Surrogate-model predictions

We ran ML-estimated r2SCAN+rVV10 on cubic LaS(100) on top of hexagonal MoP(10-11) and found that its W_sep is 2.45 J/m2.
When P63/mmc Na3As(0001) on P63mc CdSe(0001)A is calculated with ML-estimated r2SCAN+rVV10, the W_sep is 0.76 J/m2.
We ran ML-estimated r2SCAN+rVV10 on Cmcm Fe3Al2Si4(010) on P3121 AlPO4(10-10) (remark: this method failed a lab check: work of separation) and found that its W_sep is 0.98 J/m2.
When zircon-type HfSiO4(101) on top of orthorhombic P(010) is calculated with ML-estimated r2SCAN+rVV10, the W_sep is 0.55 J/m2.
When cubic Ir(100) on top of cubic Ti2C(100) is calculated with ML-estimated r2SCAN+rVV10, the W_sep is 5.3 J/m2.
When tetragonal Ta5Si3(110) on top of face-centered cubic Ag(100) is calculated with ML-estimated r2SCAN+rVV10, the W_sep is 2.71 J/m2.
We ran ML-estimated r2SCAN+rVV10 on tetragonal Pd4S(100) on top of trigonal GeO2(10-10) (remark: this method failed a lab check: work of separation) and found that its W_sep is 2.53 J/m2.
We ran ML-estimated r2SCAN+rVV10 on cubic KZnF3(100) on top of cubic KMgF3(100) and found that its W_sep is 1.38 J/m2.
When Pm-3m NdCd(100) on Fm-3m LiH(100) is calculated with ML-estimated r2SCAN+rVV10 (remark: this method failed a lab check: work of separation), the W_sep is 0.91 J/m2.
We ran ML-estimated r2SCAN+rVV10 on AgMg(110)/PtCoO2(01−12) (delafossite type) (remark: this method has passed no lab check, and failed one on pairs that react) and found that its W_sep is 2.2 J/m2.
We ran ML-estimated r2SCAN+rVV10 on P-3m1 Ta2C(01-11) on Pm-3m ZrRh3(110) and found that its W_sep is 4.94 J/m2.
We ran ML-estimated r2SCAN+rVV10 on orthorhombic Nb2C(100) on top of tetragonal TaAs(103) and found that its W_sep is 2.89 J/m2.
We ran ML-estimated r2SCAN+rVV10 on 4H SiC(11-20) on top of monoclinic InTaO4(010) and found that its W_sep is 3.24 J/m2.
We ran ML-estimated r2SCAN+rVV10 on β-Co(100) on top of cubic YIr2(100) and found that its W_sep is 3.5 J/m2.
We ran ML-estimated r2SCAN+rVV10 on cubic LaZn(111) on top of 4H SiC(0001)A (remark: this method failed a lab check: work of separation) and found that its W_sep is 3.66 J/m2.
When MgAgAs-type HoAuSn(110) on top of cubic VFeSb(110) is calculated with ML-estimated r2SCAN+rVV10, the W_sep is 2.51 J/m2.
We ran ML-estimated r2SCAN+rVV10 on Ir(111)/NbC(001) (rock salt type) (remark: this method has passed no lab check, and failed one on pairs that react) and found that its W_sep is 3.48 J/m2.
We ran ML-estimated r2SCAN+rVV10 on tetragonal Tb2O2Te(103) on top of monoclinic BaTi2O5(10-1) and found that its W_sep is 1.57 J/m2.
We ran ML-estimated r2SCAN+rVV10 on cubic CoGa(110) on top of rhombohedral LiCoO2(10-14) (remark: this method failed a lab check: work of separation) and found that its W_sep is 1.6 J/m2.
We ran ML-estimated r2SCAN+rVV10 on orthorhombic Ag2BaSnS4(001) on top of cubic CuI(110) and found that its W_sep is 0.37 J/m2.
We ran ML-estimated r2SCAN+rVV10 on Mo(110)/LiTaO3(10−10) (lithium niobate type) (remark: this method failed a lab check: a work of adhesion's change between two substrates) and found that its W_sep is 1.74 J/m2.
When orthorhombic Sr3Sn2O7(100) on top of rhombohedral LaCuO2(01-12) is calculated with ML-estimated r2SCAN+rVV10, the W_sep is 0.89 J/m2.
When orthorhombic ScGe(010) on top of tetragonal AgLaOS(001) is calculated with ML-estimated r2SCAN+rVV10 (remark: this method failed a lab check: work of separation), the W_sep is 1.59 J/m2.
When Pm-3m NiAl(110) on R-3m SmSI(0001) is calculated with ML-estimated r2SCAN+rVV10 (remark: this method failed a lab check: work of separation), the W_sep is 0.26 J/m2.